Estimated by a model fitted to DFT

| compound | functional | remark | work of separation [J/m²] |
|---|---|---|---|
| monoclinic LaNbO₄(221̄) on an InSe(0001) (P6̄m2) substrate | estimated r²SCAN+rVV10 | - | 0.5 |
| cubic LuRh₂(100) on a tetragonal FePt(100) substrate | estimated r²SCAN+rVV10 | - | 3.9 |
| tetragonal Sn(100) on a tetragonal Cu₂ZnGeS₄(110) substrate | estimated r²SCAN+rVV10 | this method failed a lab check: work of separation | 0.6 |
| cubic Fe₄N(100) on a trigonal Ti₆O(0001) substrate | estimated r²SCAN+rVV10 | - | 4.7 |
| P-6m2 TaN(10-11) on Pmc21 AlGaN2(010) [wurtzite (10-10)] | estimated r²SCAN+rVV10 | this method failed a lab check: work of separation | 3 |
| face-centered cubic Al(111) on a tetragonal Mo₅Ge₃(110) substrate | estimated r²SCAN+rVV10 | - | 3.3 |
| pyrite-type PdSb₂(111) on a tetragonal MnIr(101) substrate | estimated r²SCAN+rVV10 | - | 2.6 |
| P4/mmm FePt(100) on Pm-3m RuAl(110) | estimated r²SCAN+rVV10 | - | 3.9 |
| hexagonal InGaO₃(0001) on an orthorhombic FeSe₂(001) substrate | estimated r²SCAN+rVV10 | - | 1.2 |
| orthorhombic perovskite NaMgF₃(001) on an orthorhombic MoO₃(100) substrate | estimated r²SCAN+rVV10 | - | 0.2 |
| Cd(0001) on SiO2(111) (α-cristobalite structure) | estimated r²SCAN+rVV10 | this method failed a lab check: a work of adhesion's change between two substrates | 0.4 |
| hexagonal Mg(101̄1) on a tetragonal Ba₃SiO₅(112) substrate | estimated r²SCAN+rVV10 | this method failed a lab check: work of separation | 0.4 |